Estimated by a model fitted to DFT

formula	theory	remark	work of separation [J/m²]
PdTe (101̄0) [P6₃/mmc]/CaSe (100) [Fm3̄m]	ML-predicted r2SCAN+rVV10	this method failed a lab check: work of separation	0.4
P-4m2 AlGaAs2(100) [zincblende (110)] on F-43m BeTe(110)	ML-predicted r2SCAN+rVV10	-	1.6
Si (110) [Fd3̄m]/BiO₂ (100) [C2/c]	ML-predicted r2SCAN+rVV10	-	3.8
NbN (101̄0) [P6̄m2]/W (110) [Pm3̄n]	ML-predicted r2SCAN+rVV10	-	4